Estimates, from a fitted model

ML-estimated atomic volume [Å³]:
F4H8MgN2: 7.92
BCu3Rh3 (Fd-3m): 11.92
Cr2O8PrRb: 15.92
AlSiH18S2N3O14: 8.83
Bi2Ca2Pb: 31.2
Cl2F4MoO2: 16.89
Ca4Sb4Ti: 29.6
Cs2CuF6K: 18.13
Ge8H6I3N5O2: 18.40
K2LiN3O6: 15.28
BaHN: 17.69
CaCoF5: 14.07
CoFe4MgO8 (Fd-3m): 10.59
AgClLi2O5: 11.89
BBa6Cl2H5: 26.4
NaO8ScW3: 11.45
H4O6SZn: 9.43
CeZr2F11: 15.01
AuLiO2: 11.10
BaV0.87Fe0.13O3: 13.40
BInPt3: 14.60
HfN4Sc3: 11.25
ClO7Pr2Yb3: 15.33
Fe3O24P6Sm4: 12.32